Estimates, from a fitted model

# ML-estimated fundamental band gap [eV]; ML-estimated bulk modulus B [gigapascals]
Mg$_2$B$_2$AsH$_3$F$_{18}$: 7.9 17
YC$_{0.1}$N$_{0.9}$: 1.5 170
K$_2$Mg$_3$S$_4$: 4.3 35
LaSbFe$_2$O$_6$: 1.8 150
Cs$_2$I$_6$In$_{0.03}$Pt$_{0.97}$: 1.3 13
Li$_2$Al$_2$SnTe$_6$: 1.2 23
La$_2$Mn$_2$S$_2$O$_3$: 1.7 90
Pr$_{0.15}$Nd$_{1.85}$Ir$_2$S$_7$ [Fd-3m]: 1.1 100
Sm$_4$GaSi$_{0.03}$Sb$_{0.97}$S$_9$: 2.2 63
LiIn$_2$ReO$_7$: 2.9 120
SrScCuSe$_3$: 1.7 55
Al$_{0.06}$In$_{0.94}$P: 1.5 70
Ba$_{1.9}$Pb$_{0.1}$InTaO$_6$: 4.0 160
CaAl2Se3.92Te0.08: 3.7 38
Sr$_5$VN$_5$: 1.7 77
Cd$_{1.76}$Zn$_{1.24}$P$_2$: 0.9 68
LiGaW2Se8: 1.4 29
Cs$_2$RbCF$_6$: 7.3 21
SrIn$_2$(P$_2$O$_7$)$_2$: 4.3 66
CaO$_6$: 2.1 25
CsO$_6$W$_{1.9}$Zn$_{0.1}$: 3.3 79
CdAg$_2$SnS$_4$: 1.8 51
Ce$_{0.85}$La$_{0.15}$SF: 2.0 100
K$_{0.8}$Cs$_{0.2}$ScSe$_2$O$_6$: 5.2 33